{"compound": "Au2ZnF8", "space_group": "P21/c", "method": "ML-r²SCAN", "centre of the most intense infrared absorption band [1/cm]": 579}
{"compound": "Rb2CeNiO4", "space_group": "P2/m", "method": "ML-r²SCAN+U", "energy separation to the next valence band of the same spin [eV]": 0.20}